crystal, space group, case, theory, remark, result
HfMnNi₄(111), F4̄3m, -, ML-DFT (r2SCAN), -, surface energy σ 2.32 J/m^2
PdCu on 4H-SiC(0001), -, -, ML-DFT (r2SCAN), -, specific interfacial energy 0.86 J/m^2
Sc₅CS₄, I4/m, -, ML-DFT (r2SCAN), -, bulk resistivity at room temperature 25.1 μΩ-cm
Zn, Fm3̄m, dilute Pd impurity, ML-DFT (r2SCAN), -, solution energy relative to the elemental solute -0.98 eV
Ge/Hg₀.₁₈₇₅Cd₀.₈₁₂₅S on In₀.₂₅Al₀.₇₅As(001), -, -, ML-HSE06 with spin–orbit coupling, this method failed a lab check, valence band offset of Ge with respect to Hg₀.₁₈₇₅Cd₀.₈₁₂₅S 1.69 eV
"Pt₇Cu/Si(110) Schottky junction, with segregated In", -, -, ML-r2SCAN with HSE06 band edges, this method failed a lab check, Ec − EF at the interface 0.68 eV
Sn, Fd3̄m, dilute Ge impurity, ML-DFT (r2SCAN), -, solution energy relative to the elemental solute 0.32 eV
In(101) coating on CeO₂(110), -, -, ML-r2SCAN+rVV10, this method failed a lab check, ideal work of separation (W_sep) 1.28 J/m^2
BePO, P2₁/c, "hafnium incorporated on the oxygen sublattice (Hf(O)), in the growth regime where the defect forms most readily", ML-r2SCAN with HSE06 band edges, further charges may be stable, E_form (EF at midgap) 6.36 eV
W3Sb2O12, P-3m1, "(0001) surface, from the bulk band edges", ML-DFT (r2SCAN), -, ionization potential (IP) 7.26 eV
Zr₃Ag₂Al(001), P4/mmm, -, ML-DFT (r2SCAN), -, surface energy σ 1.54 J/m^2
In₀.₆₈₇₅Al₀.₃₁₂₅As₀.₅₆₂₅P₀.₄₃₇₅/Al₀.₈₇₅Ga₀.₁₂₅P₀.₅₆₂₅Sb₀.₄₃₇₅ on Si₀.₃₁₂₅Ge₀.₆₈₇₅(001), -, -, ML-HSE06 with spin–orbit coupling, this method failed a lab check, conduction band offset of Al₀.₈₇₅Ga₀.₁₂₅P₀.₅₆₂₅Sb₀.₄₃₇₅ with respect to In₀.₆₈₇₅Al₀.₃₁₂₅As₀.₅₆₂₅P₀.₄₃₇₅ -0.03 eV
a-La₀.₅₂Al₀.₄₈O₀.₁₀₃N₀.₉₃₁, -, -, ML-r2SCAN+rVV10, a learned potential made the glass, density (d) 5.22 g/cm3
a-Si₀.₇₄Ca₀.₂₆O₀.₉₂₅N₀.₅₄₃, -, -, ML-r2SCAN+rVV10, a learned potential made the glass, modulus of elasticity 110 GPa
ThMn4Al8, I4/mmm, "neutral Mn vacancy, Mn-rich", ML-DFT (r2SCAN), -, E_f 1.64 eV
NbO(110)/BaSnO₃(110) stack, -, -, ML-r2SCAN+rVV10, this method failed a lab check, separation work 2.65 J/m^2
La₃BiS₆(112̄0), R3̄, -, ML-DFT (r2SCAN), -, ionization potential (IP) 5.08 eV
BeGaSiN3, Cc, -, ML-r2SCAN+rVV10, -, compression modulus 224 GPa
Ga₈Al₇Ge₂SiAs₁₄(010), Cm, -, an ML model of the study of adsorption in HSE06+D4 (starting from r2SCAN's structures), -, E_ads of CO (HSE06+D4) -0.76 eV
Au, Fm-3m, dilute Ga solute, ML-DFT (r2SCAN), -, solution energy relative to the elemental solute -0.22 eV
Li₃PdSc₃O₈, C222, -, ML-DFT (r2SCAN), -, hole mass 2.89 m_e
Tb₂S₃, Pnma, "hydrogen interstitial (Hᵢ), in the growth regime where the defect forms most readily", ML-r2SCAN with HSE06 band edges, further charges may be stable, E_form (EF at midgap) 0.67 eV
IrP(011), Pnma, -, ML-DFT (r2SCAN), -, adsorption energy of OOH calculated with the r²SCAN functional 3.22 eV
Nb₂Ru₃Zn, P4/mmm, "neutral ruthenium vacancy (V(Ru)), Ru-rich chemical potentials", ML-DFT (r2SCAN), -, E_f 1.58 eV
NiAuF5, P-1, -, ML-hybrid DFT (HSE06), -, optical permittivity ε_opt 2.76
NbMo4Ni4P4, I41/amd, (310) surface, ML-DFT (r2SCAN), -, vacuum work function 4.46 eV
Tm₄Ni₃IrPd₄, C2, "iridium hopping between interstitial positions, path: the easiest", ML-r2SCAN on a learned potential's paths, -, E_mig 0.84 eV
YNi₃/AlGaN₂(101̄0) Schottky junction, -, -, ML-DFT (r2SCAN), -, specific interfacial energy 0.74 J/m^2
LiBaP, P6₃/mmc, "lithium hopping between interstitial positions, ion charge: 2, path: the easiest", ML-r2SCAN on a learned potential's paths, -, E_mig 0.47 eV
LaFeF6, Fm-3m, -, "ML-r2SCAN+U, with HSE06's ε∞", -, low-frequency dielectric constant 7.1
InAs₀.₀₆₂₅P₀.₉₃₇₅/Hg₀.₀₆₂₅Zn₀.₈₁₂₅Mg₀.₁₂₅Te on GaAs₀.₁₈₇₅Sb₀.₈₁₂₅(001), -, -, ML-HSE06 with spin–orbit coupling, this method failed a lab check, conduction band offset of Hg₀.₀₆₂₅Zn₀.₈₁₂₅Mg₀.₁₂₅Te with respect to InAs₀.₀₆₂₅P₀.₉₃₇₅ 1.04 eV
amorphous Si2As3S91Te4, -, -, ML-r2SCAN+rVV10, a learned potential made the glass, formation energy E_f 0.04 eV per atom